ML estimates (not simulated directly)

Crystal & Symmetry & Case & Method & Remark & Result \\
\hline
AlFr2H6Na & Fm-3m & (211) slab & ML-r²SCAN & - & specific surface energy 0.29 J/m^2 \\
ZnSeTe (6.25% Te)/In0.75Ga0.25As0.3125P0.6875, pseudomorphic on InP(001) & - & - & ML-HSE06 with spin–orbit coupling & this method failed a lab check & valence band discontinuity ΔE_v (positive if higher in ZnSe0.9375Te0.0625) -0.35 eV \\
BaF4Zn & Cmcm & - & ML-r²SCAN & - & effective mass of electrons 0.53 m_0 \\
S4Y2Zn & Pnma & missing Zn atom (VZn), at the defect's most favorable μ limit & ML-r²SCAN with HSE06 band edges & further charges may be stable & defect formation energy with E_F halfway between the VBM and CBM 0.80 eV \\
1L antimonene supported on Au(110) & - & - & ML-r²SCAN+rVV10 with HSE06 band edges & this method failed a lab check & n-type SBH 0.73 eV \\
Zr5SnBi3 & P63/mcm & - & ML-r²SCAN & - & formation energy per atom -0.53 eV per atom \\
In2S5 & C2/m & - & ML-HSE & - & estimated band gap E_g 1.89 eV \\
AlF12Na6 & R-3 & T = 300 K & ML-r²SCAN & - & lattice thermal conductivity κ_pure of isotopically pure material 1.39 W/(m·K) \\
Hf2Cu/6H-SiC(000-1) interface & - & - & ML-r²SCAN with HSE06 band edges & this method failed a lab check & n-type SBH 0.76 eV \\
CdS/In0.1875Al0.25Ga0.5625As, pseudomorphic on GaAs(001) & - & - & ML-HSE06 with spin–orbit coupling & this method failed a lab check & valence band discontinuity ΔE_v (positive if higher in CdS) -1.31 eV \\
bilayer ZrTaTe4 & - & - & ML-r²SCAN+rVV10 & this method failed a lab check & ideal work of separation 0.358 J/m^2 \\
amorphous Sr16Te60S24 & - & - & ML-r²SCAN with HSE06's shift & a learned potential made the glass; this method failed a lab check & estimated optical band gap E_g from the Tauc plot 0.88 eV \\
Ag4CaMg6 & P-6m2 & - & ML-r²SCAN & - & bare plasma frequency ω_pl 5.67 eV \\
Ni in Mo at 900 K & - & - & ML-r²SCAN & - & grain boundary segregation free energy -1.18 eV \\
AlN/InAlN (31.25% In), pseudomorphic on GaN(0001) & - & - & ML-HSE06 with spin–orbit coupling & this method failed a lab check & valence band discontinuity ΔE_v (positive if higher in AlN) -0.52 eV \\
InLaO3 & C2/c & (010) slab & ML-r²SCAN & - & ionization potential 5.74 eV \\